Estimates, from a fitted model

Columns: ML-estimated band gap [electron volts]; ML-estimated average atomic volume [Å³]; ML-estimated modulus of compression [GPa]
K4Nb3Se14: 1.6, 29, 18.1
Al0.07Ga1.93O3: 5.0, 10.4, 186
BaCeAgS3: 2.1, 25, 51
NiI4Cl6: 1.7, 32, 10.7
Cd0.59Hg0.41S: 1.6, 25, 57
Ga1.2Fe0.8O3: 2.4, 10.4, 202
Mg2BrN: 3.7, 15.6, 78
InHO: 2.4, 14.8, 21.0